Machine-learned estimates follow: all values approximate what the named method would give, and none is a calculation or measurement. Some random noise has been added.

We consider a tin substitutional on germanium next to a silver substitutional on germanium in zinc blende Si₀.₅Ge₀.₅ (F4̄3m, cubic, chemically ordered alloy), for which the estimated HSE06 hybrid DFT pair binding energy (positive = bound) for neutral pair from neutral constituents is about 0.0 eV.
Going by estimated HSE06 hybrid DFT, the E_bind for neutral defects (energy released on pairing) for a S_{Ge}-W_{i} pair in diamond-cubic Ge (Fd-3m) should be about 1.4 eV.
Entry for Au_i-Mo_Ge in diamond-cubic Ge: estimated HSE06 hybrid DFT binding energy (positive if they attract) (between neutral defects) = 1.3 eV.
Estimated HSE06 hybrid DFT predicts the binding energy (positive if they attract) (between neutral defects) for the Be_Si–Sc_Si pair in zinc-blende Si₀.₅Ge₀.₅ (#216, an ordered alloy) to be 0.6 eV.
We consider a F interstitial complexed with a Ru dopant on a Si site in zinc blende Si0.5Ge0.5 (ordered alloy phase), for which the estimated HSE06 hybrid DFT binding energy (positive if they attract) (between neutral defects) is 1.2 eV.
In the case of the Sb–B complex (Sb_{Ge}–B_{i}) in diamond-cubic Ge (Fd-3m), the binding energy (neutral pair from neutral constituents, isolated defects minus complex) from estimated HSE06 hybrid DFT is 0.43 eV.
Next is O on Ge's site next to interstitial Al in zinc-blende SiGe (F-43m, an ordered alloy), where estimated HSE06 hybrid DFT puts the binding energy of the complex (neutral pair from neutral constituents, positive if bound) at 3.8 eV.
For the complex formed by a Fe interstitial and a H interstitial in Ge, the E_bind (neutral pair from neutral constituents, isolated defects minus complex) expected from estimated HSE06 hybrid DFT is 2.2 eV.
Note that the estimated HSE06 hybrid DFT binding energy of the complex (neutral pair from neutral constituents, positive means attraction) for Na on Ge's site next to interstitial Ta in diamond-cubic Ge (Fd-3m) is 2.37 eV.
What does estimated HSE06 hybrid DFT give for the E_bind for neutral pair from neutral constituents (> 0 is attractive) of the S-Li pair (SSi–LiSi) in zinc-blende SiGe (an ordered alloy)? 2.0 eV.
What does estimated HSE06 hybrid DFT give for the binding energy (positive if bound) for neutral pair from neutral constituents of a Nb_Si-S_Si pair in zinc blende Si0.5Ge0.5 (F-43m, chemically ordered alloy)? about 0.96 eV.
Estimated HSE06 hybrid DFT | Ru on Si's site next to interstitial Pd in diamond cubic Si (Fd-3m) | association energy for neutral pair from neutral constituents (isolated defects minus complex) | about 1.4 eV
Our estimated HSE06 hybrid DFT estimate of the binding energy E_b (energy cost of separating the pair) for neutral pair from neutral constituents for substitutional Br next to substitutional Nb in diamond-cubic Ge is about 1.83 eV.
We consider the chromium interstitial attached to a vacancy whose nearest neighbours include one Mg in diamond-cubic Ge (Fd-3m), for which the estimated HSE06 hybrid DFT capture energy (drop in energy on adding one neutral interstitial to the neutral cluster) is 1.6 eV.
We consider a Ni dopant on a Ge site next to a Ru dopant on a Ge site in zinc blende SiGe (ordered alloy), for which the estimated HSE06 hybrid DFT binding energy (positive if they attract) (between neutral defects) is about 0.2 eV.
Q: What is the estimated HSE06 hybrid DFT binding energy (positive if they attract) (between neutral defects) for an interstitial cobalt atom adjacent to boron on a lattice site in diamond-cubic Ge? A: 1.2 eV.
For interstitial chromium held at a vacancy decorated with three Be on adjacent substitutional sites in diamond-cubic Ge, the neutral-interstitial binding energy at the estimated HSE06 hybrid DFT level of theory is 2.1 eV.
